## RhOCl (P2$_1$/m)
ML-r2SCAN results
bulk modulus K: 38.5 GPa

## TaNiB$_3$ (Cmcm)
ML-PBEsol results
bulk modulus K: 305 GPa

## Sr$_2$As$_6$Sn (Fm$\bar{3}$m)
ML-r2SCAN results
bulk modulus K: 47.7 GPa

## Sc$_5$Pd$_3$ (R$\bar{3}$m)
ML-r2SCAN results
bulk modulus K: 91 GPa